Machine-learning estimates for real and hypothetical materials

Calculations on the (010) surface of CoPt6Tl (Pca21) with ML-r2SCAN yield a work function of 4.66 eV. With ML-r2SCAN, we obtain for the dilute limit of V doping in La (P6$_3$/mmc) an impurity solution energy relative to its pure element of 1.03 eV.